At the ML-r2SCAN level, the amorphous SiO2/HfO2 interface modified by an oxide layer of 75 at.% Y and 25 at.% Pr on a cation basis (remark: a learned potential made the glass; this method failed a lab check; the HfO2 is largely crystalline) shows a threshold shift of -0.457 V.
According to ML-r2SCAN, Cs8NiIn8Ga3 (No. 167) has an electronic permittivity by r2SCAN of 9.8.
According to ML-r2SCAN, KSb2As2F13 (No. 2) has an electronic permittivity of 2.43.
At the ML-r²SCAN+rVV10 with HSE06 band edges level, the TiAl (101)/MgSiN2 (010) (β-NaFeO2 type) interface shows an electron barrier of 2.49 eV.
At the ML-r2SCAN level, LaMg5Rh2 (No. 71) shows a shear modulus of 24.5 GPa.
At the ML-HSE06+SOC level, Zn0.9375Mg0.0625S0.6875Te0.3125/GaP0.9375Sb0.0625 on Si0.75Ge0.25(001) (remark: this method failed a lab check) shows an electron barrier from the first layer into the second of 0.04 eV.
According to ML-r2SCAN, potassium vanadium trioxide (KVO3) (No. 148) (remark: without LO-TO splitting) has a top optical phonon of 830 cm⁻¹.
At the ML-r²SCAN+rVV10 level, bilayer VTe2 (remark: this method failed a lab check) shows a work of separation of 0.361 J/m².
At the ML-r2SCAN level, InP3 on AlGaN2(000-1) shows an interface energy of 1.69 J/m².
At the ML-r²SCAN on a learned potential's paths level, In migration by the interstitial mechanism in Sc2CuIn8 (P4/mmm) (path: the easiest) shows a migration barrier of 0.35 eV.
According to ML-HSE06, BaAg2In2 (Pnma) has an estimated band gap of 0.00 eV.
At the ML-r2SCAN level, Sm3CrC3 (No. 63) (remark: 4f levels left out) shows an estimated band gap of 0.00 eV.